Output of a DFT surrogate for real and hypothetical materials (not calculations).

Task: estimate the ML-r²SCAN result for tetragonal Si2V5W (space group P-4m2, #115).
Answer: plasma frequency 3.18 eV